These calculated values have been blurred a little, so none is exact

wurtzite AlN in P63mc, Hf on Al's site next to a vacancy of Al by approximate HSE06 (remark: v_Al can rearrange into a lower defect) -> pairing energy (> 0 is attractive) for neutral defects 4.42 eV
low quartz (silicon(IV) oxide), Cu_i-Sn_Si pair by approximate HSE06 (remark: the host may rearrange around Sn_Si–Cu_i(-1); the host may rearrange around Cu_i(-1)) -> pairing energy (> 0 is attractive) for Sn_Si^{0} + Cu_i^{-} ⇌ (Sn_Si–Cu_i)^{-} 2.93 eV
C in Fd-3m, B on C's site next to Be on C's site by approximate HSE06 -> pairing energy (> 0 is attractive) for neutral defects 2.09 eV
cubic Sc2O3 in Ia-3, F on O's site next to interstitial H by approximate HSE06 -> pairing energy (> 0 is attractive) for F_O^{-} + H_i^{-} ⇌ (F_O–H_i)^{2-} -0.44 eV
alpha-aluminum(III) oxide, Hf_Al-Ca_Al pair by approximate HSE06 -> pairing energy (> 0 is attractive) for Ca_Al^{-} + Hf_Al^{+} ⇌ (Ca_Al–Hf_Al)^{0} 0.69 eV
monoclinic zirconium(IV) oxide, F_i-Cl_O pair by approximate HSE06 (remark: F_i can rearrange into a lower defect) -> pairing energy (> 0 is attractive) for Cl_O^{+} + F_i^{-} ⇌ (Cl_O–F_i)^{0} 0.92 eV
monoclinic hafnium(IV) oxide in P2_1/c, no. 14, Ti_Hf-In_Hf pair by approximate HSE06 -> pairing energy (> 0 is attractive) for neutral defects -0.03 eV
cubic calcium difluoride in Fm-3m, no. 225, F_i-F_i pair by approximate HSE06 (remark: the host may rearrange around F_i(+1)) -> pairing energy (> 0 is attractive) for F_i^{0} + F_i^{+} ⇌ (F_i–F_i)^{+} 0.18 eV